# Values estimated by a neural network for real and hypothetical materials (not simulated directly)

ML-DFT (r2SCAN) run on Fe2Co8Ni (space group #12) finished: plasma frequency = 6.44 eV
ML-DFT (r2SCAN) run on NbVCr4Cu4Mo2 (space group #42) finished: plasma frequency = 2.49 eV
ML-DFT (r2SCAN) run on SrCoZn (space group #74) finished: plasma frequency = 2.90 eV
ML-DFT (r2SCAN) run on LaBi2O4Te (space group #123) finished: plasma frequency = 2.76 eV
ML-DFT (r2SCAN) run on Hf6Zr2Ni2Rh4Pb (space group #123) finished: plasma frequency = 3.73 eV
ML-DFT (r2SCAN) run on Ti4VAg4WC5 (space group #194) finished: plasma frequency = 2.87 eV
ML-DFT (r2SCAN) run on Al5Fe5RhAu3 (space group P4/nmm) finished: plasma frequency = 4.37 eV
ML-DFT (r2SCAN) run on Sr3Si4Ir3Au (space group #44) finished: plasma frequency = 3.33 eV
ML-DFT (r2SCAN) run on Ca6Zn2Sc (space group Immm) finished: plasma frequency = 2.03 eV
ML-DFT (r2SCAN) run on HfSc3Fe10Si8 (space group #35) finished: plasma frequency = 1.59 eV
ML-DFT (r2SCAN) run on Rh2RuAl (space group #187) finished: plasma frequency = 5.47 eV
ML-DFT (r2SCAN) run on Zr6CuSb2 (space group #189) finished: plasma frequency = 2.99 eV